Predictions of a model fitted to DFT for materials that may not exist.

[ML-r2SCAN+rVV10] amorphous Mo24Si34H42 at 2.002 g/cm³ (remark: a learned potential made the glass): mean bond length ⟨d⟩ = 2.129 Å
[ML-r2SCAN+rVV10] amorphous aluminum-nitrogen (61 at.% Al and 39 at.% N, 2.444 g/cc) (remark: a learned potential made the glass): mean bond length ⟨d⟩ = 1.931 Å
[ML-r2SCAN+rVV10] amorphous Ca/Ge-doped Al₂O₃ (17 cation % Ca and 4 cation % Ge) (remark: a learned potential made the glass): mean bond length ⟨d⟩ = 1.934 Å
[ML-r2SCAN+rVV10] a-Sn-Ga-Zn-In-O (cation ratio Sn:Ga:Zn:In = 30:27:25:18) (remark: a learned potential made the glass): mean bond length ⟨d⟩ = 2.027 Å
[ML-r2SCAN+rVV10] lead-carbon metallic glass (84 at.% Pb and 16 at.% C, 2.293 g/cc) (remark: a learned potential made the glass): mean bond length ⟨d⟩ = 2.588 Å
[ML-r2SCAN+rVV10] amorphous indium-tellurium (53 at.% In and 47 at.% Te) (remark: a learned potential made the glass): mean bond length ⟨d⟩ = 2.878 Å
[ML-r2SCAN+rVV10] a-Bi₁₆.₄Si₁₂.₅Al₉.₁Zr₅.₂O₂₃.₃N₃₃.₅ (remark: a learned potential made the glass): mean bond length ⟨d⟩ = 2.104 Å
[ML-r2SCAN+rVV10] molybdenum-zirconium-boron metallic glass (45 at.% Mo, 28 at.% Zr and 27 at.% B, 2.219 g/cc) (remark: a learned potential made the glass): mean bond length ⟨d⟩ = 2.470 Å
[ML-r2SCAN+rVV10] amorphous arsenic-antimony-selenium-sulfur (11 at.% As, 53 at.% Sb, 19 at.% Se and 17 at.% S) (remark: a learned potential made the glass): mean bond length ⟨d⟩ = 2.686 Å
[ML-r2SCAN+rVV10] a-Al-Hf-Nb-O (cation ratio Al:Hf:Nb = 45:42:13) (remark: a learned potential made the glass): mean bond length ⟨d⟩ = 1.981 Å
[ML-r2SCAN+rVV10] amorphous As14Se49Te37 (remark: a learned potential made the glass): mean bond length ⟨d⟩ = 2.564 Å
[ML-r2SCAN+rVV10] amorphous barium-calcium-silicon (25 at.% Ba, 17 at.% Ca and 58 at.% Si, 2.320 g/cc) (remark: a learned potential made the glass): mean bond length ⟨d⟩ = 2.667 Å
[ML-r2SCAN+rVV10] a-La-Hf-O (cation ratio La:Hf = 65:35) (remark: a learned potential made the glass): mean bond length ⟨d⟩ = 2.357 Å
[ML-r2SCAN+rVV10] a-Si₀.₇₁₁C₀.₀₄₈N₀.₂₄₁:H (17 at.% H, 1.886 g/cc) (remark: a learned potential made the glass): mean bond length ⟨d⟩ = 2.101 Å
[ML-r2SCAN+rVV10] amorphous Hf54Ti41Ni5 oxide (remark: a learned potential made the glass): mean bond length ⟨d⟩ = 2.045 Å
[ML-r2SCAN+rVV10] a-In-Si-Zn-O (cation ratio In:Si:Zn = 68:19:13) (remark: a learned potential made the glass): mean bond length ⟨d⟩ = 2.060 Å
[ML-DFT (r2SCAN)] zirconium-hafnium metallic glass (63 at.% Zr and 37 at.% Hf) (remark: a learned potential made the glass): mean bond length ⟨d⟩ = 3.172 Å
[ML-r2SCAN+rVV10] amorphous nickel-silicon-phosphorus-hydrogen (36 at.% Ni, 25 at.% Si, 12 at.% P and 27 at.% H, 2.450 g/cc) (remark: a learned potential made the glass): mean bond length ⟨d⟩ = 2.082 Å
[ML-r2SCAN+rVV10] amorphous gallium-phosphorus-selenium (20 at.% Ga, 37 at.% P and 43 at.% Se) (remark: a learned potential made the glass): mean bond length ⟨d⟩ = 2.361 Å
[ML-r2SCAN+rVV10] amorphous Si48Nb47La5 oxide (remark: a learned potential made the glass): mean bond length ⟨d⟩ = 1.850 Å
[ML-r2SCAN+rVV10] amorphous Zr/Nb-doped TiO₂ (12 cation % Zr and 4 cation % Nb) (remark: a learned potential made the glass): mean bond length ⟨d⟩ = 1.970 Å
[ML-r2SCAN+rVV10] amorphous aluminum-selenium (19 at.% Al and 81 at.% Se) (remark: a learned potential made the glass): mean bond length ⟨d⟩ = 2.355 Å
[ML-DFT (r2SCAN)] amorphous lanthanum-nitrogen (73 at.% La and 27 at.% N) (remark: a learned potential made the glass): mean bond length ⟨d⟩ = 3.214 Å
[ML-r2SCAN+rVV10] amorphous tin-silicon-tellurium-selenium (42 at.% Sn, 26 at.% Si, 19 at.% Te and 13 at.% Se) (remark: a learned potential made the glass): mean bond length ⟨d⟩ = 2.665 Å